Ca-Pd-Au-Al compound Ca2PdAuAl4 (No. 38)
functional: ML-r²SCAN
F_vib including zero-point energy at 100 K: 31.1 meV/atom

MgMnGa2O6 (magnesium manganese gallium oxide) (No. 8)
functional: ML-r²SCAN+U
F_vib including zero-point energy at 100 K: 75.1 meV/atom

Sn5Te5Au10Se5S9O6 (No. 1)
functional: ML-r²SCAN+rVV10
F_vib including zero-point energy at 100 K: 29.4 meV/atom

Ca2MgP2 (Cmc21)
functional: ML-r²SCAN
F_vib including zero-point energy at 100 K: 37.5 meV/atom

VW4Se10 (vanadium tungsten selenide) (No. 160)
functional: ML-r²SCAN+rVV10
F_vib including zero-point energy at 100 K: 32.2 meV/atom

Ba4Ra2V3Fe3O18 (No. 139)
functional: ML-r²SCAN
F_vib including zero-point energy at 100 K: 55.8 meV/atom

NaAlVF6 (sodium aluminum vanadium fluoride) (No. 149)
functional: ML-r²SCAN+U
F_vib including zero-point energy at 100 K: 58.1 meV/atom

RhMn2S4 (rhodium manganese sulfide) (No. 12)
functional: ML-r²SCAN
F_vib including zero-point energy at 100 K: 36.0 meV/atom

Sr2Si (strontium silicide) (No. 62)
functional: ML-r²SCAN
F_vib including zero-point energy at 100 K: 17.1 meV/atom

Sn3W(VO4)6 (R3)
functional: ML-r²SCAN
F_vib including zero-point energy at 100 K: 72.7 meV/atom

Ag3P11 (silver phosphide) (No. 8)
functional: ML-r²SCAN
F_vib including zero-point energy at 100 K: 43.8 meV/atom

β-eucryptite (LiAlSiO4) (No. 181)
functional: ML-r²SCAN+rVV10
F_vib including zero-point energy at 100 K: 94.0 meV/atom

Be2ZnTe3 (beryllium zinc telluride) (No. 42)
functional: ML-r²SCAN+rVV10
F_vib including zero-point energy at 100 K: 36.5 meV/atom

GdNb3O9 (gadolinium niobium oxide) (No. 12)
functional: ML-r²SCAN
F_vib including zero-point energy at 100 K: 66.0 meV/atom

LaCaAuAs (F-43m)
functional: ML-r²SCAN+rVV10
F_vib including zero-point energy at 100 K: 9.4 meV/atom

NiTi2S4 (nickel titanium sulfide) (No. 8)
functional: ML-r²SCAN
F_vib including zero-point energy at 100 K: 43.5 meV/atom